Estimates, from a fitted model

Columns: ML-estimated energy gap [eV]; ML-estimated high-frequency dielectric constant
Zr₀.₉PbTi₀.₁O₃ (No. 161), 3.7, 5.6
Cs₂GeTeO₆, 4.2, 3.0
LaHo₃Se₆ (No. 11), 1.6, 7.4
NdCa₃Ni₄O₁₂, 0.9, 7.4
KCaSb, 1.4, 6.2
Li2ZnGe2S6, 3.3, 4.8
Yb3Si3O10F, 4.3, 3.0
Al1.02In1.96Ga0.867Ni0.153P4, 2.0, 9
Cs₁.₉K₀.₁PtBr₆, 1.8, 3.8
Zn1.98Cd1.02P2, 1.1, 13
Pb₀.₉₃Sr₀.₀₇Se, 0.33, 21
Sc₀.₃₉Ga₀.₆₁N, 3.6, 5.5
LaAgSe₂, 1.7, 8
Pd2As1.8Sb0.2Se5 (P21), 1.2, 11
La₁.₃₇Sb₀.₆₃Se₃ (No. 62), 1.1, 11
CsSn₀.₇Ge₀.₃Br₃, 1.9, 5.2
Y(SbSe2)3, 0.9, 14
Ag₂Sn₃(SbS₅)₂, 1.5, 9
RbCl₀.₂I₀.₈O₄, 3.9, 2.5
KIn(IO₃)₄, 4.2, 3.8
RbScTe₂, 1.7, 6.7
La₃Rb₀.₀₁Cu₀.₉₉SiSe₇, 2.1, 6.9
ordered Ba₀.₅Ca₀.₅Se, 3.6, 4.9
ZnSe₀.₉₈O₀.₀₂, 2.6, 6.0